Estimates, from a fitted model

compound | ML-estimated shear modulus μ [GPa]
Co2O: 45.2
Pr0.75Ce0.25: 15.0
K0.94Rb0.06F: 15.8
La2ZnO4 (space group I4/mmm): 60
hexagonal Ba2NiGe3 (space group P-62m, hexagonal): 25.2
YNi13: 76
Ti2BS: 110
GaCoNi: 66
Ba0.92Ni4Sb9.27Sn2.73: 42.1
Na9Tl2Cu11Ge3S18: 19.5
MgTi4FeS10: 34.0
SmCrW2O9: 60
La2AlP9: 35.8
Rb9Mo4O4: 7.9
K7Be2F11: 15.4
Ta1.9Ti0.1C0.985: 139